Estimates, from a fitted model

# ML-estimated fundamental gap [eV]; ML-estimated volume per atom [Å³]; ML-estimated Debye temperature θ_D [K]; ML-estimated formation enthalpy [eV/atom]
GdKSe2 3.1 29.4 230 -2.0
Cu1.77Ni0.23O 2.4 12.45 200 -0.66
BeCs2S6Sn2 2.9 28.9 180 -1.0
Ba2Ge5N8 3.1 14.53 460 -0.52
CH5N2InBr3 3.0 16.94 170 -0.49
Sb0.26Bi0.74TeI 0.54 36.8 130 -0.25
CsEuAs4Se12 1.2 29.4 150 -0.48
CsRbCoCl4 3.8 31.7 160 -1.8